Estimates from a network trained on simulations for possibly hypothetical materials.

Task: estimate the ML-r2SCAN result for RaTe (No. 225).
Answer: bulk modulus 28.2 GPa

Q: What does ML-DD-RSH-CAM with spin-orbit coupling give for Al<sub>4</sub>Ge<sub>3</sub>O<sub>12</sub> (No. 1)?
A: The estimated electronic band gap is 7.31 eV.

Task: estimate the ML-r2SCAN result for a-Al<sub>0.48</sub>Si<sub>0.27</sub>Ba<sub>0.25</sub>O<sub>x</sub>N<sub>y</sub> (N/(N+O) = 0.24) (remark: a learned potential made the glass).
Answer: static dielectric constant 10.0

Q: What does ML-r²SCAN+U give for MgCoF6 (R-3)?
A: The effective hole mass is 10.3 mₑ.